Estimates, from a fitted model

Columns: ML-estimated band gap E_g [eV]; ML-estimated mean atomic volume [Å³]; ML-estimated Young's modulus [GPa]; ML-estimated θ_D [kelvin]; ML-estimated coefficient of linear thermal expansion [×10⁻⁶ K⁻¹]
F6 Ga1 Na2 Rb1, 8.7, 14.33, 57, 354, 25.6
Ag6 Ba2 Ga1 S8 Y1, 1.9, 22.7, 56, 221, 15.2
Ba1 Ga2 S6 Sn1, 2.9, 24.4, 52, 251, 10.7
Rb0.05Li0.95F, 12.4, 9.04, 100, 625, 34.3
Cr1 Ge1 Na1 Se4, 1.3, 24.6, 39, 202, 16.6
Ce0.5Eu0.5Te, 1.5, 34.1, 59, 178, 12.7
SrZn0.2Ni0.8Te2O7, 2.9, 13.01, 120, 355, 12.0
Dy1.94Ho0.06O3, 5.1, 15.08, 170, 387, 8.3
In1 Se5 Sm1 Sr2, 2.3, 27.9, 59, 218, 12.9
Sn0.65Ge0.35Se, 0.9, 25.4, 43, 194, 14.7
Ge0.18Si0.82O2, 7.4, 12.75, 90, 525, 11.4
KMgSe2I3O13, 4.1, 15.69, 47, 256, 26.1
CdFe1.6In0.4O4, 1.9, 12.02, 150, 430, 7.1
Tb2Bi2IO5Cl, 2.5, 18.46, 79, 242, 13.4
SmMg3Al6Ga3P12, 1.9, 20.9, 100, 419, 5.8
Ge0.15Sn0.85O2, 3.8, 11.44, 260, 559, 4.8